{"formula": "NaCrVP2O10H2", "sg": "P1, no. 1", "xc": "ML-r2SCAN+U", "predicted band gap [eV]": 1.00}